# Output of a DFT surrogate for materials that may not exist (not calculations)

ML-r²SCAN+rVV10 and r²SCAN predicts that MnAs2S6 (space group R3, No. 146) has a longitudinal g_max of 28 mV m/N.
ML-r²SCAN gives Y3Si2Al9 (space group Immm) a resistivity × MFP, worst axis of 22.9 ×10⁻¹⁶ Ω m².
ML-r²SCAN+U+rVV10 predicts that C10H26Co3N4O20P4 (space group P-1, No. 2) has an E(next same-spin CB) − E(lowest CB) of 0.07 eV.
ML-r²SCAN gives Sc2Ag2Lu (space group I4/mmm, No. 139) an optical reflectivity R at 633 nm of 52.1 %.